# ML estimates (not simulated directly)

ML-DFT (r2SCAN) predicts that the neutral Va_Ti defect in TiCo2Si (space group Fm-3m) (Ti-rich) has an E_form of 2.9 eV.

ML-DFT (r2SCAN) predicts that the neutral Va_Ca defect in Ta6Zr3Ca (space group P6_3/m) (Ca-rich) has an E_form of 2.1 eV.

ML-r²SCAN+rVV10 predicts that the neutral Va_S defect in Sc4SbS3 (space group Cmmm) (S-rich) has an E_form of 4.5 eV.

ML-DFT (r2SCAN) gives a neutral O vacancy in AgScO2 (space group R-3m) (O-rich) an E_form of 4.7 eV.